* La(111) on Si-ended La2SiO5(010) (X1 oxyorthosilicate structure): ML-r²SCAN+rVV10 with HSE06 band edges Schottky barrier height for electrons 1.2 eV
* film of Ni(111) on rock salt-type NaCl(001): ML-r²SCAN+rVV10 with HSE06 band edges Schottky barrier height for electrons 2.7 eV
* Rh(111) on MgTiO3(0001) (ilmenite structure): ML-r²SCAN+rVV10 with HSE06 band edges Schottky barrier height for electrons 2.3 eV
* film of Pd(001) on Al<sub>2</sub>O<sub>3</sub>(0001) (corundum type): ML-r²SCAN+rVV10 with HSE06 band edges Schottky barrier height for electrons 5.7 eV
* In(101) on Pb-ended PbTiO3(100) (tetragonal perovskite structure): ML-r²SCAN+rVV10 with HSE06 band edges Schottky barrier height for electrons 1.1 eV
* film of CuZn(110) on orthorhombic perovskite-type LaGaO<sub>3</sub>(100): ML-r²SCAN+rVV10 with HSE06 band edges Schottky barrier height for electrons 2.0 eV
* film of Pd(111) on rutile-type MgF<sub>2</sub>(110): ML-r²SCAN+rVV10 with HSE06 band edges Schottky barrier height for electrons 3.5 eV
* film of Pd(111) on Ca-terminated orthorhombic perovskite-type CaZrO<sub>3</sub>(010): ML-r²SCAN+rVV10 with HSE06 band edges Schottky barrier height for electrons 2.7 eV
* film of Sb(0001) on TiO<sub>2</sub>(100) (rutile type): ML-r²SCAN+rVV10 with HSE06 band edges Schottky barrier height for electrons 0.3 eV
* film of Ta(110) on orthorhombic perovskite-type LaGaO<sub>3</sub>(120): ML-r²SCAN+rVV10 with HSE06 band edges Schottky barrier height for electrons 1.7 eV
* film of In(101) on fluorite-type CeO<sub>2</sub>(111): ML-r²SCAN+rVV10 with HSE06 band edges Schottky barrier height for electrons 0.8 eV
* film of Ni(111) on TiO2-terminated cubic perovskite-type SrTiO<sub>3</sub>(001): ML-r²SCAN+rVV10 with HSE06 band edges Schottky barrier height for electrons 0.4 eV
* film of Pb(111) on SiO<sub>2</sub>(111) (α-cristobalite type): ML-r²SCAN+rVV10 with HSE06 band edges Schottky barrier height for electrons 4.6 eV
* film of Cr(110) on antifluorite-type Na<sub>2</sub>O(111): ML-r²SCAN+rVV10 with HSE06 band edges Schottky barrier height for electrons 2.5 eV
* film of Ru(0001) on β-YF3-type YF<sub>3</sub>(001): ML-r²SCAN+rVV10 with HSE06 band edges Schottky barrier height for electrons 4.3 eV
* film of K(110) on HfO<sub>2</sub>(101) (tetragonal zirconia type): ML-r²SCAN+rVV10 with HSE06 band edges Schottky barrier height for electrons 0.8 eV